# Properties predicted by machine learning for possibly hypothetical materials (not calculations)

crystal	theory	remark	energy of formation [eV atom⁻¹]
amorphous silicon aluminum oxynitride (Si0.83Al0.17O1.393N0.348)	ML-r²SCAN	a learned potential made the glass	-2.49
amorphous As63La22Sc15 oxynitride with 33% N	ML-r²SCAN	a learned potential made the glass	-1.99
amorphous Si0.67Y0.26La0.07O1.84	ML-r²SCAN	a learned potential made the glass	-3.20
amorphous Se57Al43 oxynitride with 22% N	ML-r²SCAN	a learned potential made the glass	-1.89
amorphous Si0.86Y0.14Ox	ML-r²SCAN	a learned potential made the glass	-3.02
amorphous S0.65Se0.22Sb0.13	ML-r2SCAN+D3	a learned potential made the glass	0.02
amorphous Si84Al10Ti6 oxynitride with 9% N	ML-r²SCAN	a learned potential made the glass	-2.74
amorphous tantalum silicon oxynitride (Ta0.63Si0.37O1.922N0.262)	ML-r²SCAN	a learned potential made the glass	-2.66
amorphous Y0.47Si0.31Sc0.22O1.66	ML-r²SCAN	a learned potential made the glass	-3.47
amorphous Al52Mg26Si16Ti6 oxide	ML-r²SCAN	a learned potential made the glass	-3.04
amorphous silicon strontium aluminum oxynitride (Si0.59Sr0.28Al0.13O1.464N0.127)	ML-r²SCAN	a learned potential made the glass	-2.92
amorphous Si27Ge21S52	ML-r2SCAN+D3	a learned potential made the glass	-0.36
amorphous Te0.51Se0.29Ge0.2	ML-r2SCAN+D3	a learned potential made the glass	-0.01
amorphous Si0.74Al0.18Ta0.08O1.95	ML-r²SCAN	a learned potential made the glass	-2.93
amorphous As32Ge5Te55Se8	ML-r2SCAN+D3	a learned potential made the glass	0.09
amorphous Si11Ga10Te63Se16	ML-r2SCAN+D3	a learned potential made the glass	-0.10
amorphous Si50Al25Sr20Sc5 oxide	ML-r²SCAN	a learned potential made the glass	-3.12
amorphous Si0.41Ta0.35Y0.18Ti0.06O2.08	ML-r²SCAN	a learned potential made the glass	-3.09
amorphous Y50Si44Sc6 oxynitride with 32% N	ML-r²SCAN	a learned potential made the glass	-2.78
amorphous lanthanum gallium tantalum oxynitride (La0.58Ga0.35Ta0.07O1.262N0.205)	ML-r²SCAN	a learned potential made the glass	-2.79
amorphous Al0.4Mg0.23Si0.19Sr0.18O1.39	ML-r²SCAN	a learned potential made the glass	-3.10
amorphous S0.48Se0.31Ge0.21	ML-r2SCAN+D3	a learned potential made the glass	-0.12
amorphous Ti0.63Si0.31Y0.06O1.97	ML-r²SCAN	a learned potential made the glass	-2.97
amorphous S0.42Se0.29As0.2Bi0.09	ML-r2SCAN+D3	a learned potential made the glass	-0.05
amorphous Si15Ge4Ga6Te75	ML-r2SCAN+D3	a learned potential made the glass	0.01
amorphous S0.44Ge0.24Se0.2As0.12	ML-r2SCAN+D3	a learned potential made the glass	-0.18
amorphous Si0.59Ta0.33Ti0.08O2.17	ML-r²SCAN	a learned potential made the glass	-2.93
amorphous Sr0.52Te0.3Sb0.18	ML-r2SCAN+D3	a learned potential made the glass	-1.28
amorphous Te0.42As0.31S0.14Sb0.13	ML-r2SCAN+D3	a learned potential made the glass	0.04
amorphous silicon scandium aluminum oxynitride (Si0.37Sc0.33Al0.3O1.123N0.374)	ML-r²SCAN	a learned potential made the glass	-2.71
amorphous Si94Tm6 oxide	ML-r²SCAN	a learned potential made the glass	-2.94
amorphous silicon aluminum oxynitride (Si0.93Al0.07O1.218N0.498)	ML-r²SCAN	a learned potential made the glass	-2.28